monoclinic Li3Nb10Zn6Fe4B20 (space group Cm, monoclinic); ML-r2SCAN, quasi-harmonic to first order; mean linear thermal expansion coefficient at 300 K from r2SCAN: 7 ppm/K